Estimated by a model fitted to DFT

crystal  symmetry  system  functional  result
Al2O3  R-3c  W migration by the vacancy mechanism, corundum, on Al's site, paired with a vacancy of Al, charge 0  estimated r2SCAN  migration barrier 3.01 eV
monoclinic HfO2  -  interstitially diffusing Pd in charge state 0  estimated r2SCAN  migration barrier 2.37 eV
BeO  P63mc  interstitially diffusing Cr [0], wurtzite  ML-estimated r2SCAN  migration enthalpy 1.21 eV
ZnTe  -  0 state of He on interstitial sites, zinc-blende  estimated r2SCAN  migration barrier 0.67 eV
YF3  Pnma  interstitially diffusing Sb in the +1 charge state, orthorhombic  estimated r2SCAN  migration enthalpy 0.96 eV
tetragonal ZrO2  -  interstitial Co in charge state 0  surrogate r2SCAN  migration energy 1.42 eV
CdTe  F-43m  diffusing Sn interstitials in charge state 0, zinc-blende  surrogate r2SCAN  migration barrier 0.7 eV
Si  Fd-3m  Cl migration by the interstitial mechanism, diamond-cubic, charge -1  ML-estimated r2SCAN  activation energy for migration 1.11 eV